Estimates for ideal, clean interfaces

Task: estimate the ML-estimated r2SCAN+rVV10 result for a film of Ac (100) on Nb2Se (100).
Answer: ideal work of separation 1.81 J/m²

Task: estimate the ML-estimated r2SCAN+rVV10 result for P-3m1 ZrTe2(0001) on R-3m Ti8C5(0001).
Answer: ideal work of separation 2.17 J/m²

Task: estimate the ML-estimated r2SCAN+rVV10 result for a film of CrB (010) on Sr3As4 (010) (remark: this method failed a lab check: work of separation).
Answer: ideal work of separation 2.56 J/m²

Q: What does ML-estimated r2SCAN+rVV10 give for a film of Co2AlSi2 (0001) on Ni3S2 (10-11)?
A: The ideal work of separation is 1.67 J/m².

Task: estimate the ML-estimated r2SCAN+rVV10 result for a film of Pd4S (110) on Cu (111).
Answer: ideal work of separation 3.24 J/m²

Q: What does ML-estimated r2SCAN+rVV10 give for a film of Pt (111) on LiC (011) (remark: this method failed a lab check: work of separation)?
A: The ideal work of separation is 2.19 J/m².

Q: What does ML-estimated r2SCAN+rVV10 give for a film of RhSi (111) on Li (110)?
A: The ideal work of separation is 2.63 J/m².

Q: What does ML-estimated r2SCAN+rVV10 give for a film of Ag2F (10-10) on PrHg (110)?
A: The ideal work of separation is 2.65 J/m².

Task: estimate the ML-estimated r2SCAN+rVV10 result for a film of Co2MnSn (100) on CuAl2 (110).
Answer: ideal work of separation 4.02 J/m²

Task: estimate the ML-estimated r2SCAN+rVV10 result for a film of Nb2C (100) on In4Se3 (100) (remark: this method failed a lab check: work of separation).
Answer: ideal work of separation 2.53 J/m²

Q: What does ML-estimated r2SCAN+rVV10 give for a film of Y3Ge5 (010) on Gd2BiO2 (101)?
A: The ideal work of separation is 1.4 J/m².

Task: estimate the ML-estimated r2SCAN+rVV10 result for a film of Nb4O5 (100) on BaPd (010).
Answer: ideal work of separation 1.73 J/m²

Q: What does ML-estimated r2SCAN+rVV10 give for Pm-3m LuPd(110) on P63/mcm Mn5Ge3(10-10)?
A: The ideal work of separation is 2.47 J/m².

Q: What does ML-estimated r2SCAN+rVV10 give for a film of NiO (100) on AlInAs2 (001) [zincblende (100)]?
A: The ideal work of separation is 0.93 J/m².

Task: estimate the ML-estimated r2SCAN+rVV10 result for a film of Sr4As2O (001) on Sr2SnS4 (010).
Answer: ideal work of separation 0.86 J/m²

Task: estimate the ML-estimated r2SCAN+rVV10 result for a film of VP (10-10) on cubic CuI (110) (remark: this method failed a lab check: work of separation).
Answer: ideal work of separation 0.95 J/m²

Task: estimate the ML-estimated r2SCAN+rVV10 result for a film of SrPd5 (10-10) on Mo2C (010).
Answer: ideal work of separation 3.99 J/m²

Task: estimate the ML-estimated r2SCAN+rVV10 result for a film of Zr (10-11) on cubic GeTe (100) (remark: this method failed a lab check: work of separation).
Answer: ideal work of separation 2.92 J/m²

Task: estimate the ML-estimated r2SCAN+rVV10 result for a film of ScAl3 (110) on Ca2SnO4 (010) (remark: this method failed a lab check: work of separation).
Answer: ideal work of separation 3.05 J/m²

Task: estimate the ML-estimated r2SCAN+rVV10 result for Pnma TiSi(110) on R-3m Sr2NI(10-14) (remark: this method failed a lab check: work of separation).
Answer: ideal work of separation 1.02 J/m²

Q: What does ML-estimated r2SCAN+rVV10 give for a film of VN (100) on NbFeSb (110) (remark: this method failed a lab check: work of separation)?
A: The ideal work of separation is 2.12 J/m².

Q: What does ML-estimated r2SCAN+rVV10 give for a film of ZrMo2 (110) on VN (100)?
A: The ideal work of separation is 3.3 J/m².

Task: estimate the ML-estimated r2SCAN+rVV10 result for a film of Sr2Sn (001) on CdP2 (100).
Answer: ideal work of separation 1.03 J/m²

Q: What does ML-estimated r2SCAN+rVV10 give for a film of Be (0001) on B6P (0001) (remark: this method failed a lab check: work of separation)?
A: The ideal work of separation is 3.38 J/m².